Surrogate-model predictions

Q: What does estimated r2SCAN+rVV10 give for P63/mmc ScTe(10-10) on P4/nbm BaAl2Te4(100) (remark: this method failed a lab check: work of separation)?
A: The work of separation is 0.4 J/m².

Q: What does estimated r2SCAN+rVV10 give for Fm-3m SnTe(110) deposited on P42/mnm SnO2(100)?
A: The work of separation is 0.43 J/m².

Q: What does estimated r2SCAN+rVV10 give for Pm-3m LiTl(110) deposited on R-3m RbTmO2(10-14) (remark: this method failed a lab check: work of separation)?
A: The work of separation is 0.8 J/m².

Q: What does estimated r2SCAN+rVV10 give for C2/m NbAs2(001) deposited on Cmc21 Si2N2O(100) (remark: this method failed a lab check: work of separation)?
A: The work of separation is 2.62 J/m².

Task: estimate the estimated r2SCAN+rVV10 result for P63/mmc ZrNi3(10-10) deposited on P6/mmm LaCu2(10-11).
Answer: work of separation 3.24 J/m²

Task: estimate the estimated r2SCAN+rVV10 result for Fm-3m ZrB12(111) deposited on Pm-3m TmAu(111).
Answer: work of separation 3.67 J/m²

Task: estimate the estimated r2SCAN+rVV10 result for I4/mcm Hf2Si(001) deposited on P63/mmc TlInS2(0001) (remark: this method failed a lab check: work of separation).
Answer: work of separation 0.9 J/m²

Q: What does estimated r2SCAN+rVV10 give for P6/mmm TaB2(10-11) on Pm-3m MgPd(110)?
A: The work of separation is 2.79 J/m².